ML estimates for real and hypothetical materials (not first-principles results):

formula	symmetry	theory	result
La3MoO7	Cmcm	ML-r2SCAN meta-GGA	αV/3 at 300 K 9.4 ×10⁻⁶ K⁻¹
tetragonal Nb2YRb2O7Cl	P4/mmm	ML-HSE06 hybrid DFT	electronic contribution to the dielectric constant 3.49